Estimates from a network trained on simulations for real and hypothetical materials (not calculations).

Sr3SbCl3 (No. 221)
functional: ML-r2SCAN+rVV10
bulk modulus B0: 32.4 GPa

GdSb15O16(SO3)8 (P1), (11-1) surface
functional: ML-r2SCAN meta-GGA
E_surf: 0.30 J/m²

CoMn4LiP3O14 (No. 2)
functional: ML-PBEsol+U, on the structure from r2SCAN+U
high-frequency dielectric constant: 3.65

W3Os on amorphous ZrO2 with 2 O/nm² between them
functional: ML-r2SCAN meta-GGA
remark: a learned potential made the glass
unrelaxed work of adhesion: 3.40 J/m²

PbTe (100)/GeSe (100) interface
functional: ML-r2SCAN+rVV10
remark: this method failed a lab check
work of separation (WoS): 0.43 J/m²

MgNiIn2 (Cmcm)
functional: ML-HSE06 hybrid DFT
predicted energy gap: 0.00 eV

InAs (111)A/SiO2 (101) (P4_12_12)
functional: ML-r2SCAN+rVV10 with HSE06 band edges
ΔEv (film relative to the substrate): 3.85 eV

Ga6In18Al8AsP31 (No. 2)
functional: ML-evGW0
predicted energy gap: 2.20 eV

Al16Pd7Sc6 (No. 160), interchange of one Sc atom and one Al atom, charge: 0
functional: ML-r2SCAN meta-GGA
close anti-site pair energy: 1.21 eV

AlGaSb (Al fraction 0.6875)/Zn0.875Cd0.125S0.125Te0.875 heterojunction (substrate: ZnTe(001))
functional: ML-HSE06 + SOC
remark: this method failed a lab check
ΔEc (second layer relative to the first layer): -0.18 eV

HfGa3 on a Si (111) substrate, with Se segregated at the interface
functional: ML-r2SCAN with HSE06 band edges
remark: this method failed a lab check
n-type Schottky barrier: 0.39 eV

Cd(0001) on WB(112) (α-MoB structure)
functional: ML-r2SCAN+rVV10
remark: this method failed a lab check
interfacial cleavage energy: 1.67 J/m²

CeO2 (110)/Zn2SnO4 (001) [spinel (100)] interface
functional: ML-r2SCAN+rVV10
remark: this method failed a lab check
work of separation (WoS): 1.75 J/m²

AcCuOTe (P4/nmm), (102) surface, from the bulk band edges
functional: ML-HSE06 hybrid DFT
valence band maximum below the vacuum level: 4.15 eV

a-AsTeS (atomic ratio As:Te:S = 27:62:11)
functional: ML-r2SCAN+D3
remark: a learned potential made the glass
formation energy: 0.09 eV atom⁻¹

Cu5Fe3TaO15 (No. 109)
functional: ML-r2SCAN+U
Drude plasma frequency: 0.72 eV

Mn2Fe9Si4B2As4 (P4/nmm), (001) surface
functional: ML-RPBE
adsorption energy of atomic nitrogen at the GGA-RPBE level: 0.71 eV

CoBa2As2 (No. 72), Co_Ba defect
functional: ML-r2SCAN with HSE06 band edges
remark: further charges may be stable
E(0/+) - E_VBM: 0.24 eV

Fe (110) on a zinc blende-type BAs (110) substrate
functional: ML-r2SCAN+rVV10 with HSE06 band edges
n-type Schottky barrier: 1.32 eV

Al0.3125Ga0.6875As0.6875P0.3125/GaN heterojunction (substrate: GaAs(110))
functional: ML-HSE06 + SOC
remark: this method failed a lab check
ΔEc (second layer relative to the first layer): -0.28 eV

single-layer WSe2 with an a-B0.8Si0.2O1.6 overlayer
functional: ML-r2SCAN with hybrid band edges
remark: a learned potential made the glass; this method failed a lab check
electron tunneling barrier: 2.82 eV

stack with a mixed oxide of phosphorus (75%) and carbon (25%) between amorphous SiO2 and amorphous HfO2
functional: ML-r2SCAN meta-GGA
remark: a learned potential made the glass; this method failed a lab check; the HfO2 is largely crystalline
ΔVth: -0.558 V

Zr3In on an InGaP2 (110) substrate
functional: ML-r2SCAN meta-GGA
interface energy E_int: -0.83 J/m²

ScKSe2 (No. 194), vanadium-for-scandium substitution
functional: ML-r2SCAN with HSE06 band edges
remark: further charges may be stable
E(0/+) - E_VBM: 0.36 eV